Q: What does ML-r2SCAN+rVV10 give for Ga3Te2 in C2/m?
A: The cohesive energy is 3.01 eV atom⁻¹.

Task: estimate the ML-r²SCAN result for AlPtTb4 in F-43m.
Answer: cohesive energy 5.07 eV atom⁻¹

Task: estimate the ML-r²SCAN result for Ag4CuF6 in P4/mnc.
Answer: cohesive energy 3.22 eV atom⁻¹

Q: What does ML-r²SCAN give for Al2H18OsRe2Zn4 in Fm-3m?
A: The cohesive energy is 2.89 eV atom⁻¹.

Task: estimate the ML-r²SCAN result for InS8Ti5 in C2/m.
Answer: cohesive energy 5.04 eV atom⁻¹

Q: What does ML-r²SCAN give for AlIr6La4Si in R3m?
A: The cohesive energy is 6.41 eV atom⁻¹.

Q: What does ML-r2SCAN+rVV10 give for BaMg2N2 in P-3m1?
A: The cohesive energy is 3.89 eV atom⁻¹.

Q: What does ML-r²SCAN give for LiNbGa8Rh6 in Pmmm?
A: The cohesive energy is 4.59 eV atom⁻¹.

Task: estimate the ML-r²SCAN result for B2Rh5S2Sn in P4/mbm.
Answer: cohesive energy 5.31 eV atom⁻¹

Q: What does ML-r²SCAN give for CoTe3 in P21/c?
A: The cohesive energy is 2.97 eV atom⁻¹.

Task: estimate the ML-r2SCAN+rVV10 result for Al4Se3Te21Y12 in P31m.
Answer: cohesive energy 4.65 eV atom⁻¹

Q: What does ML-r²SCAN give for Ca4Nb5Zn5Cu3Pd3 in Ibam?
A: The cohesive energy is 3.81 eV atom⁻¹.

Task: estimate the ML-r²SCAN result for CaGePd5 in P4/mmm.
Answer: cohesive energy 4.30 eV atom⁻¹

Task: estimate the ML-r²SCAN result for Al8BIn3Sb12 in P1.
Answer: cohesive energy 3.21 eV atom⁻¹

Q: What does ML-r²SCAN give for CuFe2Hf3 in P4/mmm?
A: The cohesive energy is 5.51 eV atom⁻¹.

Task: estimate the ML-r²SCAN result for CuRhSi5Sn2Ti in P2.
Answer: cohesive energy 4.58 eV atom⁻¹

Q: What does ML-r²SCAN give for LaO6RhTe in P-31c?
A: The cohesive energy is 5.10 eV atom⁻¹.

Task: estimate the ML-r2SCAN+rVV10 result for Hf3O7 in Pmmn.
Answer: cohesive energy 7.43 eV atom⁻¹

Task: estimate the ML-r²SCAN result for TlBa2TaS6 in R-3.
Answer: cohesive energy 4.59 eV atom⁻¹

Task: estimate the ML-r2SCAN+rVV10 result for BaMg3Sb3 in P21/c.
Answer: cohesive energy 3.06 eV atom⁻¹

Task: estimate the ML-r2SCAN+rVV10 result for CuO4W in R-3.
Answer: cohesive energy 5.75 eV atom⁻¹

Q: What does ML-r²SCAN give for Be3MgRaSSe4 in P2?
A: The cohesive energy is 4.11 eV atom⁻¹.

Task: estimate the ML-r²SCAN result for CuGe2NiPu in P4/nmm.
Answer: cohesive energy 4.50 eV atom⁻¹

Q: What does ML-r²SCAN give for Mn12P7Tm2 in P-6?
A: The cohesive energy is 4.15 eV atom⁻¹.

Task: estimate the ML-r2SCAN+rVV10 result for Cs2K3NbSe2Te3 in P3m1.
Answer: cohesive energy 3.33 eV atom⁻¹

Q: What does ML-r2SCAN+rVV10 give for SrB2Se6 in Cmce?
A: The cohesive energy is 4.01 eV atom⁻¹.

Q: What does ML-r²SCAN give for HgPd8Rb3 in R-3m?
A: The cohesive energy is 3.03 eV atom⁻¹.

Task: estimate the ML-r²SCAN result for Al4NiTm in Cmcm.
Answer: cohesive energy 4.46 eV atom⁻¹

Q: What does ML-r2SCAN+rVV10 give for HI2Lu in R3m?
A: The cohesive energy is 3.72 eV atom⁻¹.

Q: What does ML-r²SCAN give for Al3Pt4Ti3V4 in Pmmm?
A: The cohesive energy is 5.50 eV atom⁻¹.

Task: estimate the ML-r2SCAN+rVV10 result for AgHf4S8 in Pbcm.
Answer: cohesive energy 5.80 eV atom⁻¹

Task: estimate the ML-r²SCAN result for AgAl3Mg4Ni16 in C2/m.
Answer: cohesive energy 4.19 eV atom⁻¹